At the ML-r²SCAN level, Cd16Si7GeO32 in P1 shows a predicted VBM–CBM gap of 2.07 eV.
At the ML-LDA level, La₂NiRuGe₂ in P-4m2 shows a predicted VBM–CBM gap of 0.00 eV.